Estimated by a model fitted to DFT

With ML-predicted HSE06, we obtain for a defect pair of a zinc dopant on a silicon site and interstitial fluorine in α-quartz SiO2 a binding energy (positive if they attract) (between neutral defects) of 1.4 eV.